Machine-learning estimates for materials that may not exist (not first-principles results):

Task: estimate the ML-r²SCAN+rVV10 with HSE06 band edges result for the TiB2(10-12) (P6/mmm)/SnS2(0001) (P-3m1) contact (remark: this method failed a lab check).
Answer: n-type barrier height 0.59 eV

Q: What does ML-r²SCAN+rVV10 with HSE06 band edges give for Pm-3m TmAu(100) on P42/mnm GeO2(110) (remark: this method failed a lab check; 4f levels left out)?
A: The n-type barrier height is -0.08 eV.